Surrogate-model predictions

When Si-terminated W5Si3 (110) (W5Si3 structure) covered by Ag (111) is calculated with estimated r2SCAN+rVV10 (remark: this method has passed no lab check, and failed one on pairs that react), the separation work is 2.07 J/m2. We ran estimated r2SCAN+rVV10 on NaTaO3 (001) (orthorhombic perovskite structure) covered by W (110) (remark: this method failed a lab check: a work of adhesion's change between two substrates) and found that its separation work is 1.84 J/m2.